# Learned estimates of DFT results for known or invented materials

With ML-r²SCAN+rVV10 and r²SCAN, we obtain for Te3Pb6SeI4O12 (C2/c) a strongest infrared line of 473 cm-1.

Calculations on AgCuWS4 (I222) with ML-r2SCAN yield a strongest infrared line of 441 cm-1.

Calculations on Sn2PbBr6 (P3) with ML-r²SCAN+rVV10 and r²SCAN yield a strongest infrared line of 66 cm-1.

Calculations on Li2GeMoN4 (I-42m) with ML-r2SCAN yield a strongest infrared line of 708 cm-1.

Calculations on InCu3MoO6F8 (P3) with ML-r²SCAN+U and HSE06 yield a strongest infrared line of 757 cm-1.

With ML-r2SCAN, we obtain for BaInO4 (P2/c) a strongest infrared line of 383 cm-1.

With ML-r²SCAN+U and HSE06, we obtain for GaAuO4 (I4_1md) a strongest infrared line of 608 cm-1.

With ML-r²SCAN+rVV10 and r²SCAN, we obtain for Hg2CaAl2P4 (C2/m) a strongest infrared line of 361 cm-1.

With ML-r2SCAN, we obtain for Ba3P14 (P2_1/c) a strongest infrared line of 235 cm-1.

With ML-r²SCAN+rVV10 and r²SCAN, we obtain for Ba3Ca2O5 (P-3m1) a strongest infrared line of 167 cm-1.

With ML-PBEsol+U, we obtain for BaCr3SnOsO12 (P-1) a strongest infrared line of 601 cm-1.

With ML-r²SCAN+rVV10 and r²SCAN, we obtain for AlGaSe3 (Imm2) a strongest infrared line of 319 cm-1.

Calculations on Al2Ge2O5(ONa)4 (P1) with ML-r²SCAN+rVV10 and r²SCAN yield a strongest infrared line of 846 cm-1.

With ML-r2SCAN, we obtain for MgHf4(PO4)6 (R-3) a strongest infrared line of 996 cm-1.

With ML-r2SCAN, we obtain for BaYZnNbO6 (P1) a strongest infrared line of 296 cm-1.

With ML-r2SCAN, we obtain for SrHgF4 (I4_1/a) a strongest infrared line of 266 cm-1.

Calculations on NiBAsS (Cc) with ML-r2SCAN yield a strongest infrared line of 700 cm-1.

Calculations on ordered VBSe1.5S0.5 (R-3m) with ML-r2SCAN yield a strongest infrared line of 557 cm-1.

With ML-r²SCAN+U and HSE06, we obtain for Ba2Cu(PO4)2 (P2_1/c) a strongest infrared line of 1013 cm-1.

Calculations on ordered Ba0.5Ca0.5Mo2O4 (P2_1) with ML-r²SCAN+U and HSE06 yield a strongest infrared line of 512 cm-1.

With ML-r2SCAN, we obtain for Na2Sc2ZrS6 (P-31m) a strongest infrared line of 218 cm-1.

Calculations on ordered AgAlSe0.5S1.5 (C2) with ML-r2SCAN yield a strongest infrared line of 427 cm-1.

Calculations on Ag3Mn2Al3P6 (I-43m) with ML-r2SCAN yield a strongest infrared line of 377 cm-1.

With ML-r²SCAN+rVV10 and r²SCAN, we obtain for NaNdSe2 (R-3m) a strongest infrared line of 138 cm-1.